Predictions of a model fitted to DFT (not first-principles results)

[ML-r2SCAN meta-GGA] ordered Cu3Ta0.6Nb0.4S4 [P-42m]: universal anisotropy index = 0.37